Surrogate-model predictions for possibly hypothetical materials:

ML-DFT (r2SCAN) run on intermetallic Y4MgCu2Ga (R-3m) finished: interband contribution to ε2 at 0.5 eV = 54